Surrogate-model predictions

Compound; System; Method; Reaction energy gain for Ag_Hf(-3) + Cr_i(+1) → Ag_Hf–Cr_i(-2) [eV]
monoclinic HfO2; Ag on Hf's site next to interstitial Cr; ML-predicted HSE06; 1.6